Output of a DFT surrogate (not simulated directly).

With ML-r2SCAN with HSE06 band edges, we obtain for a F vacancy (V_{F}) in BaFHgSe (#129) (in the growth that favours it most) (remark: further charges may be stable) a formation energy with Fermi level in mid gap of 0.5 eV.

Calculations on Pt3Sn(111) on Mg-ended KMgF3(001) (cubic perovskite structure) with ML-r2SCAN+rVV10 with HSE06 band edges yield an electron barrier of 5.1 eV.

With ML-r2SCAN, we obtain for AgAuInMg (#216) a bulk modulus of 90 GPa.

With ML-r2SCAN, we obtain for a-Te–Nb–Pb–O (23.62 at.% Te, 7.77 at.% Nb, 0.97 at.% Pb and 67.64 at.% O) (remark: a learned potential made the glass) a static dielectric constant of 26.

Calculations on Be2GeN4Ti (#26) with ML-HSE06 yield a formation energy of -1.0 eV/atom.

With ML-r2SCAN with HSE06 band edges, we obtain for interstitial Mg (Mg_{i}) in La2MgO4 (#57) (in the growth that favours it most) (remark: further charges may be stable) a formation energy with Fermi level in mid gap of -0.9 eV.

Calculations on substitutional Rh on the Hf site (Rh_{Hf}) in Ba2HfO4 (#139) with ML-r2SCAN with HSE06 band edges (remark: further charges may be stable) yield a transition level above valence band (+1/0) of 1.3 eV.

With ML-r2SCAN with HSE06's shift, we obtain for a-AsSbSe (atomic ratio As:Sb:Se = 55:19:26) (remark: a learned potential made the glass; this method failed a lab check) an estimated Tauc gap of 0.8 eV.

Calculations on Zr and Pt on each other's sites in CPtZr3 (#62) (charge: 0) with ML-r2SCAN yield an energy to exchange two nearby atoms of 4.8 eV.

With ML-r2SCAN, we obtain for largely disordered Zr3Rh on amorphous HfO2 (remark: a learned potential made the glass; this method failed a lab check) an effective work function of 3.5 eV.

Calculations on the Ru(0001)–SrF2(110) interface with ML-r2SCAN+rVV10 with HSE06 band edges yield an electron barrier of 3.9 eV.

Calculations on two-layer TcCd2S4 with ML-r2SCAN+rVV10 (remark: this method failed a lab check) yield a work of separation of 0.37 J/m².